Estimates, from a fitted model

For each compound: ML-estimated lattice thermal conductivity [W m⁻¹ K⁻¹]; ML-estimated volume per atom [Å³]; ML-estimated formation enthalpy [eV atom⁻¹]; ML-estimated characteristic Debye temperature [K]
BaRh$_2$Si$_{1.4}$Ge$_{0.6}$, 5.3, 20.2, -0.87, 285
Ag$_3$As$_7$Sn, 0.9, 22.3, -0.02, 227
LuRuSb, 4.6, 20.4, -0.75, 262
Fe$_2$Si$_2$Zn, 5.1, 12.46, -0.29, 532
KNi$_2$S$_{1.6}$O$_{0.4}$, 3.0, 17.62, -0.80, 265
ErHo3S6, 2.8, 22.5, -2.34, 276
Al$_2$P$_4$Zn$_3$, 5.3, 18.65, -0.52, 415
Be$_2$CaSb$_2$, 7.5, 21.7, -0.43, 320